{"formula": "Cs2IBr5", "sg": "Pnnm", "xc": "ML-r2SCAN+rVV10 shifted to the HSE06 gap", "estimated absorption onset energy minus bandgap [eV]": 0.141}
{"formula": "orthorhombic CrCoBa₂S₄", "sg": "Fddd", "xc": "ML-r2SCAN+rVV10 shifted to the HSE06 gap", "estimated absorption onset energy minus bandgap [eV]": 0.115}
{"formula": "orthorhombic DyAm₃O₄Cl₄", "sg": "Pmm2", "xc": "ML-r2SCAN shifted to the HSE06 gap", "remark": "4f levels left out", "estimated absorption onset energy minus bandgap [eV]": 0.066}
{"formula": "Cs2MoSe4", "sg": "Pnma", "xc": "ML-r2SCAN shifted to the HSE06 gap with spin–orbit coupling", "estimated absorption onset energy minus bandgap [eV]": 0.123}
{"formula": "cubic Y₂Ca₂BaS₆", "sg": "Fd3̄m", "xc": "ML-r2SCAN shifted to the HSE06 gap", "estimated absorption onset energy minus bandgap [eV]": 0.618}
{"formula": "orthorhombic BiPbO₂F", "sg": "Cmcm", "xc": "ML-r2SCAN shifted to the HSE06 gap", "estimated absorption onset energy minus bandgap [eV]": 0.462}
{"formula": "hexagonal LaBaKF₆", "sg": "P6̄", "xc": "ML-r2SCAN shifted to the HSE06 gap", "estimated absorption onset energy minus bandgap [eV]": 0.120}
{"formula": "triclinic Ga₃AlY₄Na₈O₁₆", "sg": "P1̄", "xc": "ML-r2SCAN shifted to the HSE06 gap", "estimated absorption onset energy minus bandgap [eV]": 0.099}
{"formula": "triclinic Cu₅O₁₂As₂", "sg": "P1̄", "xc": "ML-r2SCAN shifted to the HSE06 gap", "estimated absorption onset energy minus bandgap [eV]": 0.063}
{"formula": "triclinic Ti₆Ta₄Hf₅O₁₅", "sg": "P1̄", "xc": "ML-r2SCAN+U shifted to the HSE06 gap", "estimated absorption onset energy minus bandgap [eV]": 0.267}
{"formula": "tetragonal MgCa₂O₂Cl₂", "sg": "I4/mmm", "xc": "ML-r2SCAN shifted to the HSE06 gap", "estimated absorption onset energy minus bandgap [eV]": 0.832}
{"formula": "N12H18", "sg": "P4/m", "xc": "ML-r2SCAN+rVV10 shifted to the HSE06 gap", "estimated absorption onset energy minus bandgap [eV]": 0.298}